crystal & space group & method & result \\
\hline
P & Cmce & ML-r²SCAN+rVV10 & phonon free energy at 1000 K -259 meV/atom \\
V2Fe2Cu14Si3Pd3 & Pm & ML-r2SCAN & ε″ (interband, 1.25 eV) 38.0 \\